Properties predicted by machine learning for materials that may not exist.

With ML-r²SCAN+SOC, we obtain for F6GeHg3Se2 in P-3m1 a conduction-band spin splitting of 0 meV.
With ML-r²SCAN+SOC, we obtain for HSbSe2 in Pc a conduction-band spin splitting of 51 meV.
Calculations on F2O2Te in P1 with ML-r²SCAN+SOC yield a conduction-band spin splitting of 0 meV.
With ML-r²SCAN+SOC, we obtain for Na3Sc2NpSe6 in C2/m a conduction-band spin splitting of 0 meV.
Calculations on C18H48Ge4Ga in R3 with ML-r²SCAN+SOC yield a conduction-band spin splitting of 0 meV.
Calculations on the potassium protactinium phosphide KPaP2 in R-3m with ML-r²SCAN+SOC yield a conduction-band spin splitting of 0 meV.
With ML-r²SCAN+SOC, we obtain for ordered Rb0.5Na1.5SeO3 in P-3 a conduction-band spin splitting of 0 meV.
With ML-r²SCAN+SOC, we obtain for Na5H3S5O14 in C2/m a conduction-band spin splitting of 0 meV.
With ML-r²SCAN+SOC, we obtain for NaScTeSe in P3m1 a conduction-band spin splitting of 0 meV.
With ML-r²SCAN+SOC, we obtain for ClH13OSb11 in P21 a conduction-band spin splitting of 10 meV.
Calculations on C14H11Sb3O2 in P-1 with ML-r²SCAN+SOC yield a conduction-band spin splitting of 0 meV.
With ML-r²SCAN+SOC, we obtain for C14H8AuTiN7 in C2/m a conduction-band spin splitting of 0 meV.